Surrogate-model predictions

formula & space group & case & method & remark & result \\
\hline
alpha-Al2O3 & - & F on O's site next to Te on O's site & surrogate HSE06 & shallow levels aren't counted & transition level above valence band (+3/+2) 1.37 eV \\
wurtzite GaN & - & O at an interstitial site adjacent to the Ge_Ga substitutional defect & ML-HSE06 & - & binding energy (Fermi level at mid-gap) 0.06 eV \\
diamond & - & Be in place of one C atom paired with F replacing a C atom & estimated HSE06 & - & binding energy (positive if they attract) (Fermi level at mid-gap) 5.93 eV \\
SiC & F-43m & S_C–V_C complex [-2], 3C & ML-r2SCAN & - & migration barrier 4.28 eV \\
α-quartz SiO2 & - & N_i interstitial beside an extra, interstitial lithium atom & ML-predicted HSE06 & - & binding energy (positive if they attract) (Li_i(+1) + N_i(+1) → Li_i–N_i(+2)) -1.13 eV \\
diamond cubic Si & Fd-3m & nearest-neighbour pair of substitutional Zn on the Si site and one K atom in place of a host Si atom & ML-estimated HSE06 & - & energy gain upon K_Si(+1) + Zn_Si(-1) → K_Si–Zn_Si(0) 2.31 eV \\
bixbyite In2O3 & Ia-3 & complex of Nb replacing an In atom and Si substituting for O & ML-HSE06 & - & complex binding energy for total charge +8 -2.69 eV \\
monoclinic HfO2 & P21/c & lanthanum replacing a hafnium atom next to silicon on the oxygen site & ML-predicted HSE06 & shallow levels aren't counted & transition level above valence band (+5/+3) 2.23 eV \\